Estimated by a model fitted to DFT

| crystal | functional | remark | result |
|---|---|---|---|
| Pnma ZrGe(110) on Pca21 CoAsS(010) | estimated r2SCAN+rVV10 | this method failed a lab check: work of separation | separation work 1.9 J/m^2 |
| ZnRh2O4(100) [Fd-3m]/PbS(100) [Fm-3m] interface | estimated r2SCAN+rVV10 | - | separation work 1.5 J/m^2 |
| TaP(103) [I4_1md]/MgCu2(110) [Fd-3m] interface | estimated r2SCAN+rVV10 | - | separation work 2.5 J/m^2 |
| W2B(101) [I4/mcm]/ZrW2(110) [Fd-3m] interface | estimated r2SCAN+rVV10 | - | separation work 6.9 J/m^2 |
| Ta2N(10-10) [P-31m]/Cu3VS4(110) [P-43m] interface | estimated r2SCAN+rVV10 | this method failed a lab check: work of separation | separation work 2.1 J/m^2 |
| LuIr2(100) [Fd-3m]/LiZn(111) [Fd-3m] interface | estimated r2SCAN+rVV10 | - | separation work 2.9 J/m^2 |
| Rb2Se(110) [Fm-3m]/Bi2O2Se(103) [I4/mmm] interface | estimated r2SCAN+rVV10 | - | separation work 0.5 J/m^2 |
| Ni2Ge(100) [Pnma]/K2SO4(001) [Pnma] interface | estimated r2SCAN+rVV10 | this method failed a lab check: work of separation | separation work 0.6 J/m^2 |
| P63mc ZnO(11-20) on Cm AlGa3N4(010) [wurtzite (11-20)] | estimated r2SCAN+rVV10 | - | separation work 3.7 J/m^2 |
| Zr(0001) [P6_3/mmc]/Cu2CdGeTe4(103) [I-42m] interface | estimated r2SCAN+rVV10 | this method failed a lab check: work of separation | separation work 2.6 J/m^2 |
| ScAl3(110) [Pm-3m]/NbN(10-12) [P-6m2] interface | estimated r2SCAN+rVV10 | - | separation work 3.7 J/m^2 |
| HfRu(110) [Pm-3m]/PtSn2(110) [Fm-3m] interface | estimated r2SCAN+rVV10 | - | separation work 3.4 J/m^2 |
| Ag(001)–bismite-type Bi2O3(010) interface | estimated r2SCAN+rVV10 | this method failed a lab check: a work of adhesion's change between two substrates | ideal work of separation (W_sep) 0.7 J/m^2 |
| Co(0001)–ζ-Fe2N-type Mo2C(111) interface | estimated r2SCAN+rVV10 | this method has passed no lab check, and failed one on pairs that react | ideal work of separation (W_sep) 3.6 J/m^2 |
| Fm-3m NiSi2(111) on Pnma SrZnO2(100) | estimated r2SCAN+rVV10 | this method failed a lab check: work of separation | separation work 1.5 J/m^2 |
| Na(100) [Im-3m]/BaNb4O6(001) [P4/mmm] interface | estimated r2SCAN+rVV10 | - | separation work 1.4 J/m^2 |
| TiSi2(111) [Fddd]/YbSi2(10-11) [P6/mmm] interface | estimated r2SCAN+rVV10 | - | separation work 1.7 J/m^2 |
| PrBr3(11-20) [P6_3/m]/Li3Sb(100) [Fm-3m] interface | estimated r2SCAN+rVV10 | - | separation work 0.5 J/m^2 |
| LaMg(110) [Pm-3m]/TaC(100) [Fm-3m] interface | estimated r2SCAN+rVV10 | - | separation work 2.1 J/m^2 |
| ThSe(100) [Fm-3m]/YbIn(100) [Pm-3m] interface | estimated r2SCAN+rVV10 | - | separation work 1.3 J/m^2 |
| BaNb4O6(100) [P4/mmm]/Pd3Sn(100) [Pm-3m] interface | estimated r2SCAN+rVV10 | - | separation work 3.4 J/m^2 |
| CdTe(110) [F-43m]/Si3N4(10-10) [P31c] interface | estimated r2SCAN+rVV10 | - | separation work 0.8 J/m^2 |
| Pd3Sn(110) [Pm-3m]/CdS(100) [F-43m] interface | estimated r2SCAN+rVV10 | this method failed a lab check: work of separation | separation work 1.6 J/m^2 |
| Mo5Si3(100) [I4/mcm]/InI(010) [Cmcm] interface | estimated r2SCAN+rVV10 | this method failed a lab check: work of separation | separation work 1.5 J/m^2 |